{"compound": "Ge1 Ir1 Se3", "space_group": "Pnma, orthorhombic", "method": "ML-r2SCAN+rVV10", "elastic modulus c33 [GPa]": 64}
{"compound": "Ag1 Al1 Cu1 Zr1", "space_group": "P-6m2, hexagonal", "method": "ML-DFT-r2SCAN", "elastic modulus c33 [GPa]": 200}
{"compound": "Au1 Li2 Sn4", "space_group": "R-3m, rhombohedral", "method": "ML-DFT-r2SCAN", "elastic modulus c33 [GPa]": 79}
{"compound": "O5 Ta2", "space_group": "C2/m, monoclinic", "method": "ML-DFT-r2SCAN", "elastic modulus c33 [GPa]": 340}
{"compound": "Ir4 Mg1 Ti1", "space_group": "P4/mmm, tetragonal", "method": "ML-DFT-r2SCAN", "elastic modulus c33 [GPa]": 313}
{"compound": "As12 Fe3 Nb6 Pd1", "space_group": "Pbam, orthorhombic", "method": "ML-DFT-r2SCAN", "elastic modulus c33 [GPa]": 254}
{"compound": "Cr1 F2", "space_group": "Pbcn, orthorhombic", "method": "ML-r2SCAN+U", "elastic modulus c33 [GPa]": 112}
{"compound": "As2 C2 Hf3 V1", "space_group": "P3m1, trigonal", "method": "ML-DFT-r2SCAN", "elastic modulus c33 [GPa]": 324}
{"compound": "Cu2 S2 Ta1 Ti3", "space_group": "P3m1, trigonal", "method": "ML-DFT-r2SCAN", "elastic modulus c33 [GPa]": 232}
{"compound": "ZrTiBi", "space_group": "P4/nmm", "method": "ML-DFT-r2SCAN", "elastic modulus c33 [GPa]": 178}
{"compound": "Mg15V4GaCo6", "space_group": "C2/m", "method": "ML-DFT-r2SCAN", "elastic modulus c33 [GPa]": 123}
{"compound": "Ag6 Cu1 Fe2 Ga3 P5 Se9", "space_group": "P-4m2, tetragonal", "method": "ML-DFT-r2SCAN", "elastic modulus c33 [GPa]": 91}
{"compound": "YAgSeS", "space_group": "P21", "method": "ML-DFT-r2SCAN", "elastic modulus c33 [GPa]": 105}
{"compound": "Al5 Pt4 Rh1", "space_group": "P4/mmm, tetragonal", "method": "ML-DFT-r2SCAN", "elastic modulus c33 [GPa]": 239}
{"compound": "Rb2 S9 Sc6", "space_group": "P-31m, trigonal", "method": "ML-DFT-r2SCAN", "elastic modulus c33 [GPa]": 84}
{"compound": "La2 Mn1 Sc8", "space_group": "P4/mmm, tetragonal", "method": "ML-DFT-r2SCAN", "elastic modulus c33 [GPa]": 75}
{"compound": "Ga3 In1 S5", "space_group": "R32, rhombohedral", "method": "ML-r2SCAN+rVV10", "elastic modulus c33 [GPa]": 63}
{"compound": "Ba1 Ca1 S4 Sr2", "space_group": "P2/m, monoclinic", "method": "ML-r2SCAN+rVV10", "elastic modulus c33 [GPa]": 90}
{"compound": "C12H16CuS2O8", "space_group": "P-1, triclinic", "method": "ML-r2SCAN+rVV10", "elastic modulus c33 [GPa]": 32}
{"compound": "AlMo(PO4)3", "space_group": "P21/c", "method": "ML-DFT-r2SCAN", "elastic modulus c33 [GPa]": 110}
{"compound": "Cs3 Sb1", "space_group": "P63cm, hexagonal", "method": "ML-r2SCAN+rVV10", "elastic modulus c33 [GPa]": 18}
{"compound": "Mn2 Pd9 Sn1", "space_group": "P4/mmm, tetragonal", "method": "ML-DFT-r2SCAN", "elastic modulus c33 [GPa]": 197}
{"compound": "B1 Hf1 Pt1", "space_group": "I4/mmm, tetragonal", "method": "ML-DFT-r2SCAN", "elastic modulus c33 [GPa]": 392}
{"compound": "Rb2HgS2", "space_group": "Pbcm", "method": "ML-r2SCAN+rVV10", "elastic modulus c33 [GPa]": 36}